Properties predicted by machine learning for real and hypothetical materials

With ML-HSE06 with spin–orbit coupling, we obtain for In0.25Ga0.75Sb/In0.375Ga0.625As on InAs(001) (remark: this method failed a lab check) a valence band discontinuity ΔE$_{v}$ (positive if higher in In$_{0.25}$Ga$_{0.75}$Sb) of 0.48 eV.